Estimated by a model fitted to DFT

compound  functional  remark  work of separation [J/m²]
R-3m PdCoO2(01-12) on Imma Zn2SnO4(100) [spinel (110)]  surrogate r2SCAN+rVV10  this method failed a lab check: work of separation  1.43
P6/mmm LaGa2(0001) on Cmcm TiSi2(010)  surrogate r2SCAN+rVV10  -  3.01
tetragonal Ni2B(110)/hexagonal ZrTe(10-11)  surrogate r2SCAN+rVV10  -  3.49
Fm-3m CoSi2(110) on Cmcm ScSi(111)  surrogate r2SCAN+rVV10  -  2.77
hexagonal LiPd(10-10)/orthorhombic RuAs2(010)  surrogate r2SCAN+rVV10  this method failed a lab check: work of separation  2.46
I4/mmm WSi2(001) on I4/mcm Nb5Si3(100)  surrogate r2SCAN+rVV10  -  4.18
cubic Co(110)/cubic CsPbBr3(100)  surrogate r2SCAN+rVV10  this method failed a lab check: work of separation  1.34
tetragonal Zr9S2(001)/cubic YZn(100)  surrogate r2SCAN+rVV10  -  3.28
cubic ThN(111)/hexagonal ZrB2(0001)  surrogate r2SCAN+rVV10  -  4.84
cubic ScPd3(100)/TiO2(112) (I41/amd)  surrogate r2SCAN+rVV10  this method failed a lab check: work of separation  1.87
P63/mmc Cd(0001) on R-3m Ca2AsI(10-11)  surrogate r2SCAN+rVV10  this method failed a lab check: work of separation  0.52
F-43m YNiBi(100) on P212121 BeO2H2(001)  surrogate r2SCAN+rVV10  -  0.94
orthorhombic AlTaO4(001)/monoclinic CaGa4O7(100)  surrogate r2SCAN+rVV10  -  1.81
orthorhombic YGe(001)/orthorhombic BaI2(100)  surrogate r2SCAN+rVV10  this method failed a lab check: work of separation  0.59
P6/mmm LaZn5(0001) on Imm2 Cu2GeTe3(121)  surrogate r2SCAN+rVV10  -  1.64
tetragonal SnO2(100)/cubic Cu3VSe4(110)  surrogate r2SCAN+rVV10  -  0.81
cubic Ca(100)/tetragonal Cr5B3(001)  surrogate r2SCAN+rVV10  -  2.85
tetragonal In(101)/rhombohedral CuAlO2(11-20)  surrogate r2SCAN+rVV10  this method failed a lab check: work of separation  0.76
cubic Rh(111)/hexagonal LaGa2(0001)  surrogate r2SCAN+rVV10  -  4.05
Au(111) coating on WO2(100)  surrogate r2SCAN+rVV10  this method has passed no lab check, and failed one on pairs that react  1.35
Fm-3m PbS(100) on P213 ZrOS(100)  surrogate r2SCAN+rVV10  -  1.13
tetragonal K2PdCl4(100)/rhombohedral KDyS2(0001)  surrogate r2SCAN+rVV10  -  0.78
Be(0001) coating on BaWO4(101)  surrogate r2SCAN+rVV10  this method failed a lab check: a work of adhesion's change between two substrates  0.44
cubic Cu(100)/orthorhombic NiB(111)  surrogate r2SCAN+rVV10  -  3.47
P63/mmc ZrNi3(10-10) on P-6m2 WN(10-10)  surrogate r2SCAN+rVV10  -  2.89
Cmc21 MoP2(010) on Pmn21 Cu3PSe4(110)  surrogate r2SCAN+rVV10  this method failed a lab check: work of separation  0.56
trigonal Te(10-10)/tetragonal SrS2(001)  surrogate r2SCAN+rVV10  -  0.28
orthorhombic Ag2BaSnS4(001)/orthorhombic CdUO4(010)  surrogate r2SCAN+rVV10  -  0.48
tetragonal Pt3Ge(101)/cubic Pt(100)  surrogate r2SCAN+rVV10  -  3.72
rhombohedral MgAl2Se4(0001)/trigonal Ba5Ta4O15(0001)  surrogate r2SCAN+rVV10  -  0.27
hexagonal YGa2(10-11)/rhombohedral PdCoO2(01-12)  surrogate r2SCAN+rVV10  -  2.28
hexagonal VP(10-10)/orthorhombic NiB(010)  surrogate r2SCAN+rVV10  -  2.29